Machine-learning estimates, not calculations

{"formula": "sphalerite (ZnS)", "case": "complex of tantalum in place of one zinc atom and an extra, interstitial chlorine atom", "xc": "ML-estimated HSE06", "neutral complex dissociation energy [eV]": 2.65}
{"formula": "wurtzite GaN", "case": "Mg on Ga's site next to interstitial Cu", "xc": "ML-predicted HSE06", "binding energy (positive if they attract) (Mg_Ga(-1) + Cu_i(+1) → Mg_Ga–Cu_i(0)) [eV]": 0.88}
{"formula": "monoclinic HfO2", "case": "C on the Hf site paired with a Nb_Hf substitution", "xc": "surrogate HSE06", "association energy for C_Hf(0) + Nb_Hf(+1) → C_Hf–Nb_Hf(+1) [eV]": 0.59}
{"formula": "α-Al2O3", "case": "P atom occupying an Al site beside C at an O site", "xc": "estimated HSE06", "binding energy of the complex formed via C_O(0) + P_Al(+2) → C_O–P_Al(+2) [eV]": 1.55}
{"formula": "anatase TiO2", "sg": "I41/amd", "case": "aluminum replacing a titanium atom next to boron replacing a titanium atom", "xc": "ML-HSE06", "equilibrium binding energy at the conduction band's bottom [eV]": 0.14}
{"formula": "In0.5Ga0.5As, with In and Ga in alternate (001) planes (the real alloy is mostly random)", "case": "substitutional aluminum on the indium sublattice paired with substitutional strontium on the indium sublattice", "xc": "surrogate HSE06", "binding energy (positive if they attract) (between neutral defects) [eV]": 0.07}
{"formula": "cubic GaP", "case": "Nb-on-Ga substitution with one Se atom in place of a host P atom as its nearest neighbour", "xc": "ML-estimated HSE06", "binding energy for Nb_Ga(-1) + Se_P(+1) → Nb_Ga–Se_P(0) [eV]": 0.8}
{"formula": "α-quartz SiO2", "case": "Na at a site normally held by Si paired with Fe on the Si sublattice at nearest-neighbour distance", "xc": "surrogate HSE06", "binding energy (positive if they attract) (Fe_Si(-1) + Na_Si(-1) → Fe_Si–Na_Si(-2)) [eV]": 0.62}
{"formula": "2H-MoS2", "case": "Ca on Mo's site next to Sc on Mo's site", "xc": "ML-predicted HSE06", "pair binding energy for a Fermi level at the conduction band's bottom [eV]": -1.39}
{"formula": "4H-SiC", "case": "Se_C-Ti_Si complex", "xc": "surrogate HSE06", "binding energy when E_F lies at the valence band's top [eV]": 0.73}
{"formula": "β-Ga2O3", "case": "F_O-Cl_i pair", "xc": "estimated HSE06", "stabilization energy of the pair in F_O(+1) + Cl_i(0) → F_O–Cl_i(+1) [eV]": 0.3}
{"formula": "rhombohedral perovskite LaAlO3", "case": "complex of arsenic in place of one lanthanum atom and strontium replacing an aluminum atom", "xc": "ML-estimated HSE06", "binding energy (attraction positive) for As_La(0) + Sr_Al(-1) → As_La–Sr_Al(-1) [eV]": 0.74}
{"formula": "bixbyite Y2O3", "case": "Ge_Y-P_Y pair", "xc": "ML-estimated HSE06", "complex binding energy, Ge_Y(-2) + P_Y(-2) → Ge_Y–P_Y(-4) [eV]": 0.42}
{"formula": "diamond-cubic Ge", "sg": "Fd-3m", "case": "nitrogen substituting for germanium paired with substitutional phosphorus on the germanium sublattice", "xc": "surrogate HSE06", "binding energy evaluated at the conduction band's bottom [eV]": 1.1}
{"formula": "bixbyite In2O3", "sg": "Ia-3", "case": "Ga_In-Co_i pair", "xc": "ML-estimated HSE06", "binding energy (positive if they attract) (Ga_In(0) + Co_i(+2) → Ga_In–Co_i(+2)) [eV]": 0.37}
{"formula": "rutile SnO2", "case": "Fe on the Sn sublattice immediately neighbouring the N-on-O substitution", "xc": "ML-estimated HSE06", "complex binding energy, Fe_Sn(+1) + N_O(+2) → Fe_Sn–N_O(+3) [eV]": 0.97}